* amorphous La40S38Ti22 oxide: an ML model of a learned potential density 4.53 g/cm3
* ZrInLiSe3 (Pnc2): ML-r²SCAN effective mass of electrons 0.72 m_e
* Al(100) (Fm-3m)/Cu2ZnGeSe4(001) (I-42m) stack, fit 2: ML-r²SCAN+rVV10 with HSE06 band edges (remark: this method failed a lab check) n-type SBH 0.08 eV
* Ag3PO4(110) (P-43n)/W(100) (Pm-3n) interface: ML-r²SCAN+rVV10 (remark: this method failed a lab check) work of separation W_sep 3.35 J/m2
* amorphous (GeO2)0.934(SiO2)0.051(La2O3)0.015: ML-r²SCAN+rVV10 (remark: a learned potential made the glass) formation energy -1.82 eV/atom
* NiGa9Gd5Sr (P-42m): ML-r²SCAN compression modulus 67 GPa
* Zn(YF4)2 (C2/c), (10-1) surface, from the bulk band edges: ML-HSE ionization potential (IP) 10.28 eV
* Co3MnS4 (I4/mmm): ML-r²SCAN+rVV10 E_form -0.53 eV/atom
* amorphous Al75Y10Ge9Sc6 oxide: ML-r²SCAN with HSE06's shift (remark: a learned potential made the glass; this method failed a lab check) estimated E_Tauc 5.42 eV
* C6H6BNO4 (P21/c), (011) surface: ML-r²SCAN+rVV10 ionization potential (IP) 6.36 eV
* AmBaRbF4 (I4mm): ML-r²SCAN effective mass of electrons 0.49 m_e
* Pt3Ag12In6La2Ca (P4/mmm): ML-r²SCAN compression modulus 89 GPa
* LiZnTiWO6 (Pm), (10-5) surface: ML-r²SCAN+rVV10 ionization potential (IP) 4.65 eV
* SrY3O (Cmcm), (130) surface: ML-r²SCAN surface formation energy 0.71 J/m2
* InAs(111)A (F-43m) grown on MoSe2(0001) (P63/mmc), fit 2: ML-r²SCAN+rVV10 with HSE06 band edges valence band discontinuity ΔEv (positive if higher in InAs) 0.80 eV
* Ca4Y3NpIN8 (P3m1), at 300 K: ML-r²SCAN κ_lat without phonon-isotope scattering 5.8 W/mK